SrTiO3 (110) [Pm-3m] covered by MoS2 (0001) [P63/mmc] by ML-r2SCAN+rVV10 with HSE06 band edges -> conduction-band offset (MoS2 minus SrTiO3) -0.3 eV
Sb2Te3 (0001) [R-3m] covered by Zn2SiO4 (21-31) [R-3] by ML-r2SCAN+rVV10 with HSE06 band edges -> conduction-band offset (Zn2SiO4 minus Sb2Te3) 2.3 eV